Surrogate-model predictions for possibly hypothetical materials (not calculations)

## Pt, dilute S impurity
ML-r2SCAN results
solution energy E_sol (elemental solute reference): 1.76 eV

## ZrO₂ with an OsZr overlayer
ML-r2SCAN results
remark: a learned potential made the glass
W_sep (unrelaxed): 3.82 J/m²

## ZrO₂ with an IrY overlayer
ML-r2SCAN results
remark: a learned potential made the glass; this method failed a lab check
effective workfunction Φ_eff: 3.62 eV

## trigonal TlPu₂Cl₆(21̄1̄2) slab (No. 162)
ML-RPBE results
ΔE_CH₃* (RPBE): 0.97 eV

## Th2Cu2Zn (P4/mbm), (221) surface
ML-r2SCAN+rVV10 results
work function: 3.42 eV

## cubic LiLa₂Mg₁₁SnPd (No. 216)
ML-r2SCAN results
resistivity ρ at 300 K: 58 μΩ cm

## NbCoGe (Pnma)
ML-r2SCAN results
average linear thermal expansion coefficient at 300 K: 8.1 10⁻⁶/K

## Au(110) [Fm3̄m]/KZnF₃(110) [Pm3̄m] interface
ML-r2SCAN+rVV10 with HSE06 band edges results
remark: this method failed a lab check
electron Schottky barrier: 2.45 eV

## LiY2Sn6 (Cmmm), (010) surface
ML-r2SCAN results
work function: 3.67 eV

## Au in Cu at 800 K
ML-r2SCAN results
Gibbs free energy of grain boundary segregation: -0.32 eV

## BaMoO₃(100) [Pm3̄m]/AlN(101̄0) [P6₃mc] stack
ML-r2SCAN+rVV10 results
remark: this method failed a lab check
work of separation W_sep: 2.21 J/m²

## triclinic K₂RbBr₃ (No. 2)
ML-HSE06 results
predicted bandgap energy: 5.53 eV